Surrogate-model predictions

Crystal; Functional; Remark; Work of separation [J/m²]
SnO₂(110) covered by Na(110); ML-estimated r2SCAN+rVV10; this method failed a lab check: a work of adhesion's change between two substrates; 1.85
rhombohedral Bi₂Se₃(0001)/tetragonal Ba₂PbO₄(001) interface; ML-estimated r2SCAN+rVV10; -; 0.34
Fm-3m Ag(111) on Cmcm NiB(111); ML-estimated r2SCAN+rVV10; -; 2.34
I4/mmm VNi3(101) on Fm-3m Cu(110); ML-estimated r2SCAN+rVV10; -; 4.42
Sn-ended SrSnO₃(010) covered by CuAu(101); ML-estimated r2SCAN+rVV10; this method failed a lab check: a work of adhesion's change between two substrates; 1.3
cubic ScRh₃(100)/cubic TbZn(100) interface; ML-estimated r2SCAN+rVV10; -; 4.57
orthorhombic Co₂Si(100)/tetragonal TaRu(101) interface; ML-estimated r2SCAN+rVV10; -; 5.01
W(110) (Im3̄m)/cubic Ge(110) interface; ML-estimated r2SCAN+rVV10; this method failed a lab check: work of separation; 3.51
hexagonal Ti₃AlC₂(0001)/orthorhombic Ru₅Si₃(110) interface; ML-estimated r2SCAN+rVV10; -; 5.07
Pnma Ni2Ge(001) on I-4 Cu2ZnSnS4(001); ML-estimated r2SCAN+rVV10; this method failed a lab check: work of separation; 2.09
P6/mmm NdGa2(10-11) on P63/mmc ScTe(10-13); ML-estimated r2SCAN+rVV10; -; 1.86
cubic Rh(100)/orthorhombic SiSe₂(110) interface; ML-estimated r2SCAN+rVV10; this method failed a lab check: work of separation; 1.2
Fm-3m PbSe(100) on Fm-3m LiI(100); ML-estimated r2SCAN+rVV10; -; 0.49
Fm-3m Al(110) on Pnma GeSe(001); ML-estimated r2SCAN+rVV10; this method failed a lab check: work of separation; 0.76
Pm-3m FeNi3(100) on P42/mnm RuO2(100); ML-estimated r2SCAN+rVV10; -; 3.31
cubic Li(110)/cubic YPt₃(100) interface; ML-estimated r2SCAN+rVV10; -; 3.78
tetragonal In(110)/orthorhombic Ir₂Si(001) interface; ML-estimated r2SCAN+rVV10; -; 2.6
Nb-ended Nb₂AlC(0001) covered by Nb(110); ML-estimated r2SCAN+rVV10; this method has passed no lab check, and failed one on pairs that react; 5.11
P6/mmm AlB2(10-11) on R3m NiS(11-20); ML-estimated r2SCAN+rVV10; -; 1.98
cubic Li(111)/cubic PtIn₂(111) interface; ML-estimated r2SCAN+rVV10; -; 1.91
cubic ZnS(110)/orthorhombic La₃TaO₇(001) interface; ML-estimated r2SCAN+rVV10; -; 1.12
orthorhombic WTe₂(001)/cubic SrF₂(111) interface; ML-estimated r2SCAN+rVV10; this method failed a lab check: work of separation; 0.24
P42/mnm RuO2(110) on Fm-3m Co2MnAl(100); ML-estimated r2SCAN+rVV10; -; 3.94
Pbcn W2C(111) on Fm-3m HfN(100); ML-estimated r2SCAN+rVV10; -; 3.64
tetragonal GdVO₄(110)/cubic CsHgF₃(100) interface; ML-estimated r2SCAN+rVV10; -; 1
cubic Ir(110)/cubic Ag(110) interface; ML-estimated r2SCAN+rVV10; -; 3.18
rhombohedral Ni₃C(101̄4)/monoclinic HfO₂(111̄) interface; ML-estimated r2SCAN+rVV10; this method failed a lab check: work of separation; 1.76
cubic Nb(110)/tetragonal Si₃Ge(112) [diamond structure (110)] interface; ML-estimated r2SCAN+rVV10; this method failed a lab check: work of separation; 3.63
rhombohedral AlF₃(101̄1)/orthorhombic SrCO₃(100) interface; ML-estimated r2SCAN+rVV10; -; 1.33
hexagonal MoC(101̄0)/monoclinic ZrO₂(111) interface; ML-estimated r2SCAN+rVV10; this method failed a lab check: work of separation; 1.07
monoclinic CoGe(001)/rhombohedral Ge₄As₂Te₇(0001) interface; ML-estimated r2SCAN+rVV10; this method failed a lab check: work of separation; 1.52
Pm-3m Ti3AlC(100) on Fd-3m Ge(110); ML-estimated r2SCAN+rVV10; this method failed a lab check: work of separation; 2.49